Note: every value here is a machine-learned estimate of the named method's result; none was calculated or measured. Some random noise has been added.

Question: For an extra hydrogen atom between lattice sites at the Si(001) face beneath a layer of Nb (remark: an idealized interface), what is the dopant segregation energy (best interface site relative to the semiconductor interior, negative if the interface is preferred) in ML-predicted r²SCAN? Answer: -1.4 eV.
Question: For niobium at an interstitial site at the boundary between Ge(111) and a film of Sc (hcp) (remark: an idealized interface), what is the segregation energy (final minus initial energy as the dopant leaves the semiconductor interior for the best interface site) in ML-predicted r²SCAN? Answer: -3.6 eV.
Here the best-site segregation energy (interface minus semiconductor interior) for carbon at a site normally held by Si located at the Si(001)/Zr5Ge3 boundary (remark: an idealized interface) is given by ML-predicted r²SCAN as -1.0 eV.
As for sulfur on the Si sublattice at an interface site in the VPt3/SiGe(001) stack (remark: an idealized interface), the solute segregation energy (energy with the dopant at its preferred interface site less that with it in the semiconductor) with ML-predicted r²SCAN comes out at -2.3 eV.
We report the ML-predicted r²SCAN best-site segregation energy for the Be_Si substitutional defect where a-La0.9Ga0.1O1.5 meets SiGe(001) (remark: an idealized interface; a learned potential made the glass) as about -0.7 eV.
For an interstitial palladium atom at the plane of contact between Bi and Si(111) (remark: an idealized interface), the energy of segregation (dopant at the optimal interface site minus dopant in the semiconductor) expected from ML-predicted r²SCAN is -0.9 eV.
Here the solute segregation energy (energy with the dopant at its preferred interface site less that with it in the semiconductor) for an extra hafnium atom between lattice sites at the V4As3 (relaxed from COD 1527137)/Si(111) interface (remark: an idealized interface) is given by ML-predicted r²SCAN as -1.98 eV.
[ML-predicted r²SCAN] The segregation energy per dopant atom for the Pd/Ge(001) heterointerface hosting tin on a host lattice site (remark: an idealized interface) is -0.71 eV.
